Machine-learning estimates, not calculations

Formula; Theory; W_sep [J/m2]
ZnSnP2(110) [I-42d]/Se(10-10) [P3_121] interface; ML-predicted r²SCAN+rVV10; 0.37